Estimates from a network trained on simulations for known or invented materials (not calculations).

With ML-r2SCAN, we obtain for Sc2FePt3Ag4 (P-4m2, #115) an interband part of Im ε(ω) at a photon energy of 5 eV of 7.17. Calculations on Ni6SnGe2Au3 (Pmmn, #59) with ML-r2SCAN yield an interband part of Im ε(ω) at a photon energy of 5 eV of 8.44. Calculations on TiMnGa2 (P4/mmm) with ML-r2SCAN yield an interband part of Im ε(ω) at a photon energy of 5 eV of 12.1. Calculations on Fe5Pt3B2 (P4/mbm, #127) with ML-r2SCAN yield an interband part of Im ε(ω) at a photon energy of 5 eV of 8.04.